Machine-learning estimates, not calculations

ML-predicted HSE06 predicts that a Be atom occupying a Sn site paired with N on the O site in alpha-SnO has a complex binding energy with E_F at the conduction band's bottom of 0.02 eV.
ML-estimated HSE06 gives interstitial Na directly beside the B-on-C substitution in 3C-SiC a binding energy (attraction positive) for B_C(0) + Na_i(+1) → B_C–Na_i(+1) of 0.47 eV.
ML-HSE06 gives the I_O-Cr_i complex in wurtzite BeO a stabilization energy of the pair in I_O(+1) + Cr_i(+2) → I_O–Cr_i(+3) of -1.11 eV.
ML-HSE06 predicts that the Li_Hf-Y_Hf complex in monoclinic HfO2 has an association energy for Li_Hf(-3) + Y_Hf(-1) → Li_Hf–Y_Hf(-4) of -0.45 eV.
ML-predicted hybrid DFT (HSE06) predicts that S on the O site adjacent to vanadium at an interstitial site in wurtzite ZnO has an E<sub>b</sub> for (S<sub>O</sub>-vanadium<sub>i</sub>)<sup>3+</sup> from S<sub>O</sub><sup>0</sup> + vanadium<sub>i</sub><sup>3+</sup> (positive = bound) of 0.09 eV.
estimated HSE06 gives S substituting for O in the first coordination shell of the H_i defect in cubic Sc2O3 in Ia-3 a neutral binding energy of 0.5 eV.
surrogate HSE06 gives Mg on the Si sublattice in the first coordination shell of interstitial Na in α-quartz SiO2 in P3221 a fixed-charge binding energy (q = +2) of 0.1 eV.
ML-predicted HSE06 gives S on N's site next to Ti on Ga's site in wurtzite GaN in P63mc a binding energy with pair and constituents neutral of 0.29 eV.
surrogate HSE06 gives F replacing an O atom next to Te in place of one O atom in monoclinic ZrO2 in P21/c a binding energy (Fermi level at the host's own trapped hole's level) of -0.58 eV.
ML-HSE06 predicts that Sb occupying one Al site immediately neighbouring the Hf-on-Al substitution in wurtzite AlN has a binding energy of the neutral pair of 1.07 eV.
ML-HSE06 predicts that the first-neighbour pair formed by one H atom in an interstitial position and the Be interstitial in rutile TiO2 in P42/mnm has a fixed-charge binding energy (q = +1) of 0.09 eV.
ML-HSE06 predicts that a complex of Hf in place of one Al atom and Sn substituting for Al in theta-Al2O3 has a neutral binding energy of 1.77 eV.